Surrogate-model predictions

| Crystal | Case | Theory | Remark | Energy of the +2/+1 transition above the valence band top [eV] |
|---|---|---|---|---|
| beta-Ga2O3 | extra O atom between lattice sites in the first coordination shell of Be substituting for Ga | ML-estimated HSE06 | shallow levels aren't counted | 0.53 |